Surrogate-model predictions

[ML-HSE06] HfO2 (space group Pca21), W substituting for Hf and one Zr atom in place of a host Hf atom on neighbouring sites: binding energy (positive if they attract) (Fermi level at the host's own trapped hole's level) = 0.02 eV
[estimated HSE06] tetragonal GeO2, substitutional B on the Ge site and substitutional Sb on the Ge site side by side (remark: shallow levels aren't counted): +1/0 level below the conduction band minimum = 3.49 eV
[estimated HSE06] 2H-MoS2 (space group P63/mmc), bromine at a sulfur site paired with an I_S substitution: Fermi-level-dependent binding energy at mid-gap = -0.38 eV
[estimated HSE06] silicon, complex of Zn at a Si site and a Fe atom at an interstitial site: reaction energy gain for Zn_Si(-1) + Fe_i(+1) → Zn_Si–Fe_i(0) = 1.3 eV